Estimates for ideal, clean interfaces

With ML-r2SCAN+rVV10, we obtain for P63/mcm Sc5Ge3(0001) on P63/mmc Zn(0001) a work of separation (WoS) of 2.22 J/m². Calculations on hexagonal LaZn₅(101̄0) on top of orthorhombic LaAsTe(001) with ML-r2SCAN+rVV10 (remark: this method failed a lab check: work of separation) yield a work of separation (WoS) of 1.5 J/m². With ML-r2SCAN+rVV10, we obtain for cubic HfB₁₂(111) on top of cubic YAg(111) a work of separation (WoS) of 3.75 J/m². With ML-r2SCAN+rVV10, we obtain for cubic Mo₃Ge(100) on top of cubic ThSe(100) a work of separation (WoS) of 2.32 J/m².